A sulfur-site vacancy (V_S) in UP2S6 (space group P4_2/m) was studied in ML-HSE06 (remark: further charges may be stable), where its acceptor level (0/−) above Ev equals 2.0 eV.
Within ML-r2SCAN with HSE06 band edges, a lithium atom occupying a strontium lattice site (Li_Sr) in Sr2BaWO6 (space group P2_1/c) (remark: further charges may be stable) is found to have an acceptor level (0/−) above Ev of 1.3 eV.
A zinc atom occupying a titanium lattice site (Zn_Ti) in TiO2 (space group C2/m) was studied in ML-DD-RSH-CAM (remark: further charges may be stable), where its acceptor level (0/−) above Ev equals 2.1 eV.
An aluminum atom occupying a silicon lattice site (Al_Si) in Cu2SiS3 (space group Cmc2_1) was studied in ML-r2SCAN with HSE06 band edges (remark: further charges may be stable), where its acceptor level (0/−) above Ev equals 0.1 eV.
Within ML-DD-RSH-CAM, K on Ra's site in RaTiO3 (space group R3m) (remark: further charges may be stable) is found to have an acceptor level (0/−) above Ev of 1.2 eV.
A tin atom occupying an aluminum lattice site (Sn_Al) in Ba4Al2Te2S5 (space group P4/mbm) was studied in ML-DD-RSH-CAM (remark: further charges may be stable), where its acceptor level (0/−) above Ev equals 2.2 eV.
Li on Mg's site in MgIn10O16 (space group R3m) was studied in ML-r2SCAN with HSE06 band edges (remark: further charges may be stable), where its acceptor level (0/−) above Ev equals 0.8 eV.
Within ML-HSE06, N on Te's site in ZnBe3Te4 (space group P-43m) (remark: further charges may be stable) is found to have an acceptor level (0/−) above Ev of 0.1 eV.
Within ML-HSE06, an aluminum-site vacancy (V_Al) in YLuAl3N5 (space group P-1) (remark: further charges may be stable) is found to have an acceptor level (0/−) above Ev of 1.1 eV.
A nickel atom occupying a cobalt lattice site (Ni_Co) in CoAlO3 (space group C2/m) was studied in ML-DD-RSH-CAM (remark: further charges may be stable), where its acceptor level (0/−) above Ev equals 2.2 eV.
Within ML-DD-RSH-CAM, an antimony-site vacancy (V_Sb) in Ba3La2Sb4 (space group P-1) (remark: further charges may be stable) is found to have an acceptor level (0/−) above Ev of 0.9 eV.
Within ML-r2SCAN with HSE06 band edges, a silicon atom occupying a phosphorus lattice site (Si_P) in RuP3 (space group P-1) (remark: further charges may be stable) is found to have an acceptor level (0/−) above Ev of 0.2 eV.